ML-r²SCANh predicts that orthorhombic RhBiSe<sub>3</sub> (space group Pmm2) (remark: without LO-TO splitting) has a highest optical phonon frequency at Γ of 244 1/cm.
ML-r²SCAN+rVV10 gives monoclinic ordered Sc<sub>2</sub>Te<sub>2.5</sub>S<sub>0.5</sub> (space group C2/m) a heat of formation of -1.49 eV per atom.
ML-DFT (r2SCAN) predicts that neutral V<sub>O</sub> in orthorhombic SrFeO(BO<sub>3</sub>) (space group Pccn) (O-rich conditions) has an E<sub>f</sub> of 4.22 eV.
ML-r²SCAN+rVV10 gives Rb4SrBr6 (space group Cmcm) (remark: without LO-TO splitting) a highest optical phonon frequency at Γ of 156 1/cm.
ML-r²SCAN with HSE06 band edges predicts that the Pt<sub>3</sub>Te<sub>4</sub>–AlN(000-1) interface (remark: this method failed a lab check) has a Schottky barrier height for electrons of 3.75 eV.
ML-r²SCAN+rVV10 with HSE06 band edges predicts that Cu<sub>S</sub> in tetragonal Cu<sub>10</sub>Mn<sub>2</sub>Sb<sub>4</sub>S<sub>13</sub> (space group I-42m) (remark: further charges may be stable) has a trap level E<sub>t</sub> − E<sub>v</sub> (0/-1) of 0.99 eV.
ML-r²SCAN+U predicts that tetragonal MgFe<sub>2</sub>PtO<sub>6</sub> (space group P-42m) (remark: without LO-TO splitting) has a highest optical phonon frequency at Γ of 686 1/cm.
ML-DFT (r2SCAN) predicts that a neutral Ge vacancy in La2Au4Ge3Ca (space group P-4m2) (Ge-rich) has an E<sub>f</sub> of 1.27 eV.
ML-r²SCAN+rVV10 predicts that non-crystalline 63HfO<sub>2</sub>·37TeO<sub>2</sub> (remark: a learned potential made the glass) has a Young's modulus of 89 GPa.
ML-DFT (r2SCAN) gives a (21̄1̄9) slab of titanium manganese carbide Ti₁₂MnC₆ (space group R3̄) a vacuum work function of 3.63 eV.
ML-r²SCAN+rVV10 with HSE06 band edges gives Se<sub>I</sub> in monoclinic Ba<sub>3</sub>S<sub>4</sub>I<sub>2</sub> (space group C2/c) (remark: further charges may be stable) a trap level E<sub>t</sub> − E<sub>v</sub> (+1/0) of 0.66 eV.
ML-DFT (r2SCAN) gives rhombohedral Ba<sub>3</sub>ZnO<sub>4</sub> (space group R-3c) (temperature: 300 K) an isotopically pure lattice thermal conductivity of 1.93 W/(m K).